Properties predicted by machine learning for materials that may not exist (not calculations)

When amorphous Y0.62Zr0.21Nb0.1Ti0.07Ox is calculated with ML-DFT-r2SCAN (remark: a learned potential made the glass), the static dielectric constant is 21.2. When a stack of two CrTa2F12 monolayers is calculated with ML-r²SCAN+rVV10 (remark: this method failed a lab check), the work of separation is 0.299 J/m². When BeGeN2 (space group Pmc21) is calculated with ML-DFT-r2SCAN, the static dielectric constant is 9.1. When In2Na3S6 (space group P-1) is calculated with ML-DFT-r2SCAN, the estimated band gap is 1.90 eV. We ran ML-r²SCAN+rVV10 on an OsP2(101)/SiC(110) [F-43m] junction (remark: this method failed a lab check) and found that its work of separation is 3.30 J/m². We ran ML-DFT-r2SCAN on Sr2Ni2Se3S (space group C2) and found that its shear modulus is 18.8 GPa. When SrCa2ScRhO6 (space group Cm) is calculated with ML-DFT-r2SCAN, the hole mass is 3.5 m_e. We ran ML-DFT-r2SCAN on Cs2Zr3OF12 (space group P-1) (remark: without LO-TO splitting) and found that its highest zone-center phonon frequency is 719 cm-1. We ran ML-DFT-HSE06 on MnTiS4 (space group C2/m) and found that its estimated band gap is 0.38 eV. We ran ML-DFT-r2SCAN on a (111) slab of Ca3IrO5 (space group Amm2) and found that its surface energy is 1.15 J/m2. We ran ML-DD-RSH-CAM on K on Ba's site in Ba3Al4O9 (space group P-1) (remark: further charges may be stable) and found that its transition level above valence band (0/-1) is 2.46 eV. When a Sr0.5Ba0.5ZrO3/CaZrO3 heterostructure grown on KTaO3(001) is calculated with an ML model of a dielectric-dependent hybrid + SOC (remark: this method failed a lab check), the hole barrier from the first layer into the second is 0.00 eV.